Ba3ZnON2 (P4/mmm) | ML-r2SCAN | low-frequency dielectric constant: 49.6
YSbS3 (Pnma) | ML-r2SCAN+rVV10 | low-frequency dielectric constant: 27.6
CaSnTeO6 (P-31c) | ML-r2SCAN | low-frequency dielectric constant: 9.1
Ga2GeS (P-1) | ML-r2SCAN and r2SCAN+rVV10 | low-frequency dielectric constant: 15.5
La3MoO6 (R-3) | ML-r2SCAN | low-frequency dielectric constant: 15.2
KLi8LaAs4 (Cm) | ML-r2SCAN0 | low-frequency dielectric constant: 15.1
Mg-Tschermak orthopyroxene (MgAl2SiO6) | ML-r2SCANh | low-frequency dielectric constant: 7.1
HfAs5H3Pt2S10 (C2/m) | ML-r2SCAN and r2SCAN+rVV10 | low-frequency dielectric constant: 10.6
Ce2H4Se (R-3m) | ML-r2SCAN and r2SCAN+rVV10 | low-frequency dielectric constant: 16.9
NaBe2BO4 (I-42m) | ML-r2SCAN | low-frequency dielectric constant: 7.2
La12WMo3Te2O36 (P1) | ML-r2SCAN | low-frequency dielectric constant: 18.3
YLu8V2RhO18 (P21/c) | ML-r2SCAN | low-frequency dielectric constant: 19.0